Formula & Method & Remark & Mean coordination \\
\hline
glassy As$_{13}$S$_{87}$ (at.%) & ML-r2SCAN+rVV10 & a learned potential made the glass & 2.1 \\
non-crystalline Zr$_{45}$Ni$_{37}$P$_{18}$ (at.%) & ML-r2SCAN & a learned potential made the glass & 11.6 \\
amorphous Nb57B32Si11 & ML-r2SCAN & a learned potential made the glass & 11.3 \\
glassy Ge$_{21}$Si$_{18}$Te$_{61}$ (at.%) & ML-r2SCAN+rVV10 & a learned potential made the glass & 2.8 \\
non-crystalline Fe$_{70}$Zr$_4$B$_{26}$ (at.%) & ML-r2SCAN & a learned potential made the glass & 12.0 \\
non-crystalline Fe$_{92}$Zr$_3$Si$_3$P$_2$ (at.%) & ML-r2SCAN & a learned potential made the glass & 12.7 \\
glassy Si$_{22}$Sb$_{31}$Te$_4$S$_{43}$ (at.%) & ML-r2SCAN+rVV10 & a learned potential made the glass & 2.8 \\
amorphous H47B39La14 at 2.020 g/cm³ & ML-r2SCAN+rVV10 & a learned potential made the glass; the potential biases the coordination & 5.8 \\
non-crystalline Co$_{66}$Nb$_{21}$P$_{13}$ (at.%) & ML-r2SCAN & a learned potential made the glass & 12.2 \\
amorphous Fe42B34Co24 & ML-r2SCAN & a learned potential made the glass & 11.9 \\
amorphous C53B28H14N5 at 2.111 g/cm³ & ML-r2SCAN+rVV10 & a learned potential made the glass; the potential biases the coordination & 3.4 \\
non-crystalline Co$_{74}$W$_8$B$_{18}$ (at.%) & ML-r2SCAN & a learned potential made the glass & 12.2 \\
glassy In$_{47}$Hf$_{47}$Se$_6$ (at.%) & ML-r2SCAN+rVV10 & a learned potential made the glass & 10.0 \\
non-crystalline Mo$_{55}$Zr$_{19}$Si$_{26}$ (at.%) & ML-r2SCAN & a learned potential made the glass & 12.3 \\
amorphous Ni71B11W18 & ML-r2SCAN & a learned potential made the glass & 12.1 \\
glassy Th$_{11}$Ni$_3$C$_{86}$ (at.%, mass density 2.128 g cm⁻³) & ML-r2SCAN+rVV10 & a learned potential made the glass; the potential biases the coordination & 3.7 \\
non-crystalline Fe$_{80}$Sr$_6$Si$_{14}$ (at.%) & ML-r2SCAN & a learned potential made the glass & 12.2 \\
amorphous Ba51Si14Se35 & ML-r2SCAN+rVV10 & a learned potential made the glass & 6.4 \\
amorphous Sb32W14As11Y43 & ML-r2SCAN+rVV10 & a learned potential made the glass & 8.6 \\
glassy Ge$_{64}$Se$_{36}$ (at.%) & ML-r2SCAN+rVV10 & a learned potential made the glass & 3.3 \\
non-crystalline Co$_{53}$Fe$_{26}$B$_{21}$ (at.%) & ML-r2SCAN & a learned potential made the glass & 12.2 \\
glassy Ge$_{67}$As$_{33}$ (at.%) & ML-r2SCAN+rVV10 & a learned potential made the glass & 3.8 \\
non-crystalline Ni$_{60}$Zn$_{12}$Si$_{19}$B$_9$ (at.%) & ML-r2SCAN & a learned potential made the glass & 11.8 \\
non-crystalline Zr$_{43}$Cu$_{31}$Ti$_{26}$ (at.%) & ML-r2SCAN & a learned potential made the glass & 12.3 \\